Surrogate-model predictions for materials that may not exist.

Sc₆PuO₁₂ (space group R3̄, rhombohedral) by ML-r²SCAN+U → formation energy -3.7 eV per atom